| formula | symmetry | system | method | remark | result |
|---|---|---|---|---|---|
| FeMn$_2$O$_3$ | C2, No. 5 | - | ML-r²SCAN+U | - | hole density of states mass 8.1 m_e |
| C14H13PS | P21 | at 300 K | ML-r²SCAN+rVV10 | - | lattice thermal diffusivity 0.87 mm²/s |
| Cd$_2$Cr$_5$Y$_4$La$_6$Ca$_3$O$_{30}$ | C2/m, No. 12 | - | ML-r²SCAN+U | - | gap slope with pressure -5 meV/GPa |
| GaScO$_3$ | P6$_3$/mmc, No. 194 | - | ML-r²SCAN with spin–orbit coupling | - | r2SCAN gap with the coupling 3.58 eV |
| Sc2Sb6PdPt7 | P1 | - | ML-DFT-r2SCAN | - | bulk over shear modulus 3.39 |
| SnNi$_6$Mo | P-6m2, No. 187 | - | ML-DFT-r2SCAN | - | cohesive energy with spin-orbit coupling 4.55 eV/atom |
| FeMg$_2$O$_4$ | Fd-3m, No. 227 | - | ML-r²SCAN+U | - | permittivity at 633 nm (ε2) 0.6 |
| ZrMgNd$_2$O$_6$ | P2$_1$/c, No. 14 | - | ML-DFT-r2SCAN | - | birefringence 0.051 |
| Zr$_3$Y$_7$RaRb$_7$S$_{21}$ | Cmc2$_1$, No. 36 | - | ML-r²SCAN with spin–orbit coupling | - | r2SCAN gap with the coupling 1.96 eV |
| SnInPt$_2$Ba | P4/nmm, No. 129 | - | ML-DFT-r2SCAN | - | unscreened plasma energy of free electrons 4.30 eV |
| Nb-ended aluminium diboride-type NbB$_2$ (0001)/TiN (001) interface | - | - | ML-r²SCAN+rVV10 | this method failed a lab check | work of adhesion (at most twice the metal's surface energy) 3.00 J/m² |
| Hf (10-10)/rhombohedral InSe (0001) junction, lattice match 2 | - | - | ML-r²SCAN+rVV10 | - | shortest distance across 2.58 Å |